K2ZrS3 in Cmcm, Cl on S's site by ML-DFT-HSE06 (remark: further charges may be stable) -> charge-state transition level (0/-1) referenced to the VBM 2.85 eV
ErGa5Ag6Ge3 in R-3m, (10-11) surface by ML-DFT-PBEsol -> E_vac − E_F 4.37 eV
Al0.42P0.4Zr0.18O1.99 glass by ML-r²SCAN+rVV10 (remark: a learned potential made the glass) -> mass per unit volume 3.14 g cm⁻³
junction between GaAs1−xPx (x = 0.9375) and In0.25Ga0.75As0.4375P0.5625 grown on GaAs(001) by ML-HSE06 + spin-orbit coupling (remark: this method failed a lab check) -> conduction band step from GaAs0.0625P0.9375 to In0.25Ga0.75As0.4375P0.5625 0.04 eV
CaHf2O5 in #55, (201) slab, from the bulk band edges by ML-DFT-r2SCAN -> VBM depth below vacuum 6.61 eV
Nb3In3Pb4SeO16 in Pmn21, temperature: 300 by ML-DFT-r2SCAN -> average lattice thermal conductivity κ_L at 300 K without isotope scattering (Boltzmann transport equation, r2SCAN) 0.89 W m⁻¹ K⁻¹
Ca5Au2Sb in #140, (001) slab by ML-r²SCAN+D4 -> E_vac − E_F 3.58 eV
Ca2CoHfO6 in #14 by ML-r²SCAN+U -> m_e* 2.21 mₑ